# Output of a DFT surrogate for known or invented materials

Q: What does ML-DFT-r2SCAN give for AgNa2O6Sb in P21/c?
A: The electron effective mass is 2.37 electron masses.

Task: estimate the ML-DFT-r2SCAN result for the (10-10) surface of Sc2O2S in P63/mmc.
Answer: ionization energy 5.96 eV

Task: estimate the ML-r²SCAN with hybrid band edges result for a-Al0.8Sn0.2O1.6/Si (remark: a learned potential made the glass; this method failed a lab check).
Answer: electron barrier 0.32 eV

Q: What does ML-r²SCAN+rVV10 give for 1L-Sb2Te3 on a Zn (0001) electrode?
A: The unrelaxed work of separation is 0.49 J/m².

Q: What does ML-DFT-r2SCAN give for C2N7PSr6 in P21/c?
A: The electron effective mass is 1.09 electron masses.

Q: What does ML-r²SCAN with HSE06's shift give for B0.55Zn0.28Al0.17O1.36 glass (remark: a learned potential made the glass; this method failed a lab check)?
A: The estimated Tauc gap is 5.15 eV.

Q: What does ML-DFT-HSE06 give for a native In interstitial in chalcopyrite AgInTe2 (remark: further charges may be stable)?
A: The transition level above valence band (+1/0) is 0.99 eV.

Q: What does ML-DFT-r2SCAN give for Ba2Be3O4Br2 in I4/mmm?
A: The formation energy is -2.77 eV per atom.

Task: estimate the ML-DFT-HSE06 result for Ni2Rb4Te5Zr in C2.
Answer: estimated band gap 1.72 eV

Task: estimate the ML-r²SCAN+U result for RbKUCl6 in P-31c.
Answer: bulk modulus 12.6 GPa

Task: estimate the ML-r²SCAN+rVV10 result for NiAl(110) on Sn-ended SrSnO3(010) (orthorhombic perovskite structure) (remark: this method failed a lab check).
Answer: work of separation 2.00 J/m²

Q: What does ML-r²SCAN+rVV10 with HSE06 band edges give for F-43m GaSb(100) on I41/a SrWO4(001)?
A: The valence offset (film less substrate) is 5.09 eV.

Q: What does ML-r²SCAN on a learned potential's paths give for S vacancy diffusion in CS3Sc8Se4 in R-3m (path: the easiest)?
A: The migration barrier is 2.94 eV.

Task: estimate the ML-r²SCAN+rVV10 with HSE06 band edges result for the TiO2 (112) (I41/amd)/tetragonal CaMoO4 (001) heterojunction.
Answer: valence offset (film less substrate) 0.84 eV

Task: estimate the ML-r²SCAN with HSE06 band edges result for Zr3Co on AlN(000-1) (remark: this method failed a lab check).
Answer: electron barrier 1.53 eV

Q: What does ML-DFT-HSE06 give for Ba2NbO6V in P-3m1?
A: The estimated band gap is 1.98 eV.